Estimates, from a fitted model

For each compound: ML-estimated electron effective mass [m₀]; ML-estimated atomic volume [Å³]; ML-estimated static permittivity
Si2Ag2S5 is 0.56, 21, 7.7
Na5Cd3Sn4P9 is 0.250, 24, 17.9
Cs3SnCl5 is 0.78, 37, 9.5
KCd4Sb3 is 0.135, 30, 21.6
Cd1.45In1.07Fe0.03Sn0.45O4 is 0.201, 12.8, 14.6
germanium antimonide is 0.199, 26, 20.5
Y1.82Fe0.18Mn2O7 is 1.53, 11.1, 18.8
Na3BiS3 is 0.85, 24, 15.4
Zn2.9Cd1.1Se4 is 0.132, 24, 9.2
KAl0.09Te1.91O6 is 0.432, 14.6, 14.5
Zn3InBiO6 is 0.455, 13.1, 14.8
arsenic pentaselenide is 0.51, 27, 11.6
KCdSb is 0.093, 32, 15.0
Zn(BeP)2 is 0.327, 14.1, 15.4
Pd0.7Sn0.3Se2 is 0.480, 22, 20.9
Si2F6S is 0.89, 16.9, 3.69